compound, symmetry, theory, plasma frequency [eV]
tetragonal Eu5 Pb3, I4/mcm, ML-r²SCAN, 1.30
triclinic Ni5 Pt2 V2, P-1, ML-r²SCAN, 2.66
Sr3Ni2Ge4, C2/m, ML-r²SCAN, 3.17
orthorhombic Ga1 Pt2 Y2, Immm, ML-r²SCAN, 4.25
tetragonal Ba2 Co1 In1 Pd4, P4/mmm, ML-r²SCAN, 2.45
orthorhombic Au3 Mg1, Pmmn, ML-r²SCAN, 7.28
tetragonal Ca2 Sc1, P4/mmm, ML-r²SCAN, 2.39
orthorhombic N1 Te1 Y1, Pmmn, ML-r2SCAN+rVV10, 4.67
tetragonal Ba1 Ge2 Ir1 Ru1, I-4m2, ML-r²SCAN, 3.46
Ca7HfSn20Pt12, R-3m, ML-r²SCAN, 2.65
orthorhombic Nb5 Rh6 Ti1, Immm, ML-r²SCAN, 4.33
monoclinic Fe2 Hf1 Mn1 Zr4, C2/m, ML-r²SCAN, 2.63
tetragonal Cu1 Sm1 Sn1, P4/mmm, ML-r²SCAN, 3.04
tetragonal In8 Y1, I4/mmm, ML-r²SCAN, 5.74
tetragonal Co6 Fe1 Mn1, P4/mmm, ML-r²SCAN, 6.07
cubic Ir3 Tc1, Pm-3m, ML-r²SCAN, 7.80